Surrogate-model predictions

At the ML-predicted r²SCAN+rVV10 level, Pm-3n V3Sb (100) deposited on Fm-3m NaH (100) (remark: this method failed a lab check: work of separation) shows a work of separation of 1.04 J/m².

At the ML-predicted r²SCAN+rVV10 level, VC (001) with a Pt (001) overlayer (remark: this method has passed no lab check, and failed one on pairs that react) shows a work of separation of 3.25 J/m².

At the ML-predicted r²SCAN+rVV10 level, I4/mcm Ta2Ni (101) deposited on Ibam SiS2 (110) (remark: this method failed a lab check: work of separation) shows a work of separation of 2.04 J/m².

According to ML-predicted r²SCAN+rVV10, P21 HfZrO4(001) [ferroelectric hafnia (100)] on P63mc ZnO(10-10) has a work of separation of 1.81 J/m².

At the ML-predicted r²SCAN+rVV10 level, P2/c YTaO4(001) on Pm-3m SrTiO3(110) shows a work of separation of 1.79 J/m².

According to ML-predicted r²SCAN+rVV10, C-terminated WC (0001) with a Ga (010) overlayer (remark: this method has passed no lab check, and failed one on pairs that react) has a work of separation of 3.62 J/m².

According to ML-predicted r²SCAN+rVV10, P63/mmc Cd (0001) deposited on Pm-3m ErMg (110) has a work of separation of 1.79 J/m².

According to ML-predicted r²SCAN+rVV10, Pm-3m BaMoO3 (110) deposited on P4/nmm SrTiN2 (001) (remark: this method failed a lab check: work of separation) has a work of separation of 0.82 J/m².

At the ML-predicted r²SCAN+rVV10 level, Fm-3m Au (110) deposited on P63/mmc K3Sb (10-10) (remark: this method failed a lab check: work of separation) shows a work of separation of 1.26 J/m².

At the ML-predicted r²SCAN+rVV10 level, Pbcn W2C(101) on P21/m V2O5(001) (remark: this method failed a lab check: work of separation) shows a work of separation of 3.48 J/m².

According to ML-predicted r²SCAN+rVV10, Pb(001) on BaSO4(100) (baryte structure) (remark: this method failed a lab check: a work of adhesion's change between two substrates) has a work of separation of 0.36 J/m².

At the ML-predicted r²SCAN+rVV10 level, Zr-terminated CaZrO3 (010) with a Li (110) overlayer (remark: this method failed a lab check: a work of adhesion's change between two substrates) shows a work of separation of 1.19 J/m².

According to ML-predicted r²SCAN+rVV10, Fd-3m LaRu2 (100) deposited on R-3 La4Ti3O12 (10-14) (remark: this method failed a lab check: work of separation) has a work of separation of 1.91 J/m².

According to ML-predicted r²SCAN+rVV10, Immm V3B4(001) on I4/mcm SrS2(112) (remark: this method failed a lab check: work of separation) has a work of separation of 3.06 J/m².

At the ML-predicted r²SCAN+rVV10 level, P-3m1 MgBr2 (0001) deposited on F-43m BAs (110) shows a work of separation of 0.25 J/m².

According to ML-predicted r²SCAN+rVV10, Fd-3m YRh2(100) on Fm-3m Cs2TeBr6(100) (remark: this method failed a lab check: work of separation) has a work of separation of 0.61 J/m².

At the ML-predicted r²SCAN+rVV10 level, Pnma LaInO3 (100) deposited on R-3m NaInSe2 (11-20) shows a work of separation of 1.32 J/m².

At the ML-predicted r²SCAN+rVV10 level, Fm-3m TbAs (100) deposited on P42/mnm MgF2 (100) (remark: this method failed a lab check: work of separation) shows a work of separation of 0.51 J/m².

According to ML-predicted r²SCAN+rVV10, Im-3m Ta (110) deposited on Ibam Ba2ZnBi2 (011) (remark: this method failed a lab check: work of separation) has a work of separation of 2.03 J/m².

According to ML-predicted r²SCAN+rVV10, Fm-3m Pd (100) deposited on Fm-3m Ca (100) has a work of separation of 3.35 J/m².

At the ML-predicted r²SCAN+rVV10 level, Im-3m W (110) deposited on R-3m B6As (10-11) (remark: this method failed a lab check: work of separation) shows a work of separation of 4.2 J/m².

At the ML-predicted r²SCAN+rVV10 level, Fd-3m ZnAl2O4 (110) deposited on P-4m2 AlInAs2 (100) [zincblende (110)] shows a work of separation of 1.68 J/m².

According to ML-predicted r²SCAN+rVV10, Im-3m Na (100) deposited on P63/mmc Zr3Al3C5 (0001) has a work of separation of 1.04 J/m².

According to ML-predicted r²SCAN+rVV10, P63/mcm Zr5Si3(0001) on Fm-3m Rh(110) has a work of separation of 5.77 J/m².

At the ML-predicted r²SCAN+rVV10 level, Pm-3m LaMg (100) deposited on Pnma GdScO3 (100) (remark: this method failed a lab check: work of separation) shows a work of separation of 1.53 J/m².

At the ML-predicted r²SCAN+rVV10 level, R-3c InF3 (01-12) deposited on I-42m Zr3GeO8 (101) shows a work of separation of 1.59 J/m².

At the ML-predicted r²SCAN+rVV10 level, Pm-3m HfRu (111) deposited on P63/mcm Sc5Si3 (0001) shows a work of separation of 4.65 J/m².

According to ML-predicted r²SCAN+rVV10, P21/m TaSe3 (10-1) deposited on Pm-3n V3Sn (111) has a work of separation of 2.29 J/m².

At the ML-predicted r²SCAN+rVV10 level, Pm-3m Ti3InN (110) deposited on Pm-3m YbHg (110) shows a work of separation of 2.47 J/m².

At the ML-predicted r²SCAN+rVV10 level, Fm-3m Cu (110) deposited on Pbam Pb3O4 (100) (remark: this method failed a lab check: work of separation) shows a work of separation of 1.79 J/m².

According to ML-predicted r²SCAN+rVV10, P-6m2 NbN (10-10) deposited on F-43m CdTe (110) (remark: this method failed a lab check: work of separation) has a work of separation of 0.31 J/m².

At the ML-predicted r²SCAN+rVV10 level, I4/mcm Mo5Ge3 (101) deposited on F-43m GaSb (110) (remark: this method failed a lab check: work of separation) shows a work of separation of 1.94 J/m².